Surrogate-model predictions

Task: estimate the surrogate r2SCAN+rVV10 result for AgScO₂(011̄2) deposited on MgSb₂O₆(100).
Answer: work of separation 1.01 J/m²

Task: estimate the surrogate r2SCAN+rVV10 result for Pm(0001) deposited on Pt₆Si₅(001).
Answer: work of separation 4 J/m²

Q: What does surrogate r2SCAN+rVV10 give for Y₂Si₂O₇(111) covered by Na(110) (remark: this method failed a lab check: a work of adhesion's change between two substrates)?
A: The work of separation is 0.68 J/m².

Q: What does surrogate r2SCAN+rVV10 give for CuSe₂(010) deposited on ZrS(001)?
A: The work of separation is 0.71 J/m².

Task: estimate the surrogate r2SCAN+rVV10 result for Ag(100) deposited on K₃As(101̄0) (remark: this method failed a lab check: work of separation).
Answer: work of separation 0.59 J/m²

Task: estimate the surrogate r2SCAN+rVV10 result for RhSi(100) deposited on LuMg(100).
Answer: work of separation 3.22 J/m²

Q: What does surrogate r2SCAN+rVV10 give for CoB(110) deposited on SrTiO₃(100) (remark: this method failed a lab check: work of separation)?
A: The work of separation is 1.85 J/m².

Task: estimate the surrogate r2SCAN+rVV10 result for I4/mcm Ta2B(001) on Pm-3m ScPd3(100).
Answer: work of separation 4.85 J/m²

Task: estimate the surrogate r2SCAN+rVV10 result for tetragonal ZrO₂(100) deposited on Bi₁₂SiO₂₀(110).
Answer: work of separation 1.47 J/m²

Task: estimate the surrogate r2SCAN+rVV10 result for YPd₃(111) deposited on AuZn(111).
Answer: work of separation 2.72 J/m²

Task: estimate the surrogate r2SCAN+rVV10 result for BaPd(010) deposited on Lu(101̄0).
Answer: work of separation 1.62 J/m²

Q: What does surrogate r2SCAN+rVV10 give for Cr₃C(011) deposited on Ir₂Si(001)?
A: The work of separation is 5.02 J/m².

Q: What does surrogate r2SCAN+rVV10 give for bixbyite-structured In₂O₃(110) covered by Be(0001) (remark: this method failed a lab check: a work of adhesion's change between two substrates)?
A: The work of separation is 2.56 J/m².

Q: What does surrogate r2SCAN+rVV10 give for NiMnSb(111) deposited on W₂C(101)?
A: The work of separation is 4.16 J/m².

Q: What does surrogate r2SCAN+rVV10 give for Ba₂CaWO₆(110) deposited on GaAs(110)?
A: The work of separation is 0.82 J/m².

Task: estimate the surrogate r2SCAN+rVV10 result for PdCoO₂(011̄2) deposited on VB₂(101̄1).
Answer: work of separation 2.31 J/m²

Q: What does surrogate r2SCAN+rVV10 give for InP(110) deposited on rhombohedral BaTiO₃(112̄0)?
A: The work of separation is 1.13 J/m².

Task: estimate the surrogate r2SCAN+rVV10 result for P-3m1 Ti2O(0001) on R-3m KLuS2(0001) (remark: this method failed a lab check: work of separation).
Answer: work of separation 0.52 J/m²

Q: What does surrogate r2SCAN+rVV10 give for Ca₃BiN(110) deposited on Ge(110)?
A: The work of separation is 1.44 J/m².

Task: estimate the surrogate r2SCAN+rVV10 result for TbZn(100) deposited on Ta₅Si₃(110).
Answer: work of separation 3.62 J/m²

Task: estimate the surrogate r2SCAN+rVV10 result for NiSi₂(110) deposited on CuGaSe₂(110) (remark: this method failed a lab check: work of separation).
Answer: work of separation 1.24 J/m²

Q: What does surrogate r2SCAN+rVV10 give for Ge₂Sb₂Te₅(0001) deposited on TlCl(100)?
A: The work of separation is 0.22 J/m².

Q: What does surrogate r2SCAN+rVV10 give for In(110) deposited on 1T'-MoTe₂(001)?
A: The work of separation is 0.58 J/m².

Q: What does surrogate r2SCAN+rVV10 give for Co₂Si(100) deposited on NbTe₄(110)?
A: The work of separation is 2.28 J/m².